ML-DFT-r2SCAN predicts that C12H7CuN6O2 (space group P2_1) has an electronic permittivity by r2SCAN of 3.52.
ML-r2SCAN+U and HSE06 predicts that BaSr2ScFeO6 (space group P-1) has an electronic permittivity of 3.91.
ML-DFT-HSE06 gives BaY2O4 (barium yttrium oxide) (space group Pmc2_1) an electronic permittivity of 3.78.
ML-DFT-r2SCAN predicts that BiHgO2Cl (space group C2/m) has an electronic permittivity of 5.15.
ML-DFT-r2SCAN gives Mg3Se2S (space group C2) an electronic permittivity by r2SCAN of 4.09.
ML-DFT-r2SCAN gives LaCeN3 (space group C2/m) an electronic permittivity by r2SCAN of 12.1.
ML-DFT-HSE06 predicts that KNaCuAsSe4 (space group I-4) has an electronic permittivity of 6.12.
ML-DFT-HSE06 gives CaCuAs2O7 (space group P21/c) an electronic permittivity of 3.14.
ML-r2SCANh predicts that Ti7Nb4O24 (space group Pmmm) has an electronic permittivity of 5.80.
ML-DFT-HSE06 gives C3H8CoN2O6 (space group P2_12_12_1) an electronic permittivity of 2.46.
ML-DFT-r2SCAN predicts that CsLi2Sb (space group Fm-3m) has an electronic permittivity by r2SCAN of 6.44.
ML-HSE06, on the structure from r2SCAN+U gives V3Si2O8 (space group P2_1/c) an electronic permittivity of 4.66.
ML-DFT-HSE06 predicts that Y3Zr(PO4)4 (space group P1) has an electronic permittivity of 3.10.
ML-DFT-r2SCAN predicts that Ca2SiO4 (calcium orthosilicate) (space group Fddd) has an electronic permittivity by r2SCAN of 2.90.
ML-DFT-r2SCAN predicts that C14H21NO4 (space group P-1) has an electronic permittivity of 2.60.
ML-DFT-HSE06 predicts that Ba12Al7In7O33 (space group P-1) has an electronic permittivity of 3.47.
ML-r2SCAN+U and HSE06 predicts that K7SrNi9Mo7O28F15 (space group P1) has an electronic permittivity of 3.07.
ML-DFT-r2SCAN gives C8H2Cl2N2O2 (space group Pnma) an electronic permittivity by r2SCAN of 3.22.
ML-DFT-HSE06 gives SrGaAlSe4 (space group P4/nbm) an electronic permittivity of 5.33.
ML-DFT-HSE06 predicts that CaCu2O4 (space group I4_1/a) has an electronic permittivity of 6.36.
ML-DFT-r2SCAN predicts that AlSiS3 (space group R-3) has an electronic permittivity by r2SCAN of 5.69.
ML-DFT-HSE06 predicts that Ca2Gd4Be2SiO12 (space group I4_122) has an electronic permittivity of 3.66.
ML-DFT-r2SCAN predicts that Li2BaSiTe4 (space group Imm2) has an electronic permittivity of 6.10.
ML-HSE06, on the structure from r2SCAN+U predicts that BaRe2(PO4)3 (space group Cc) has an electronic permittivity of 3.39.
ML-DFT-HSE06 predicts that Ga2ZnMnO6 (space group P2_1/c) has an electronic permittivity of 4.83.
ML-r2SCAN and r2SCAN+rVV10 gives Ca3ZnS4 (space group P-4m2) an electronic permittivity of 4.10.
ML-DFT-r2SCAN gives RbLi2BTe3 (space group Pnma) an electronic permittivity by r2SCAN of 4.52.
ML-DFT-r2SCAN predicts that Bi2Ti3O9 (space group P3c1) has an electronic permittivity of 6.27.
ML-DFT-HSE06 gives MgAl4NiSe8 (space group R-3m) an electronic permittivity of 6.17.
ML-DFT-r2SCAN predicts that Li2Ca2US6 (space group R3m) has an electronic permittivity of 5.43.
ML-DFT-r2SCAN gives AgAl2AsS2 (space group Pc) an electronic permittivity by r2SCAN of 6.14.
ML-DFT-r2SCAN gives AgBiOF2 (space group Cmcm) an electronic permittivity of 4.27.